Provenance: each value below was estimated by a machine-learned model emulating the named method, and none was calculated or measured. Some random noise has been added.

Modelling the first-neighbour pair formed by the Cr-on-Si substitution and the Bi-on-Si substitution in SiGe, ordered as zinc blende (the real alloy is random) (remark: all defects neutral) with ML-HSE06, one finds that the pairwise binding energy is 1.3 eV.
According to ML-HSE06, the sequential binding energy (energy with which the preformed neutral cluster holds one further neutral interstitial) for interstitial H attached to a single Te3V defect in Si (Fd-3m) equals about 2.6 eV.
Note that the ML-HSE06 binding energy (neutral pair relative to its separate neutral parts, positive if bound) for the Ba-on-Si substitution immediately neighbouring one Fe atom in place of a host Si atom in Si (Fd-3m) is 1.85 eV.
For Ge containing a single Al interstitial attached to a vacancy decorated with four Te on adjacent substitutional sites, the neutral-interstitial binding energy expected from ML-HSE06 is 1.4 eV.
As for the nearest-neighbour pair of N substituting for Si and one Sc atom in an interstitial position in Si (Fd-3m), the pair binding energy (neutral charge states, negative if unbound) with ML-HSE06 comes out at about 2.62 eV.
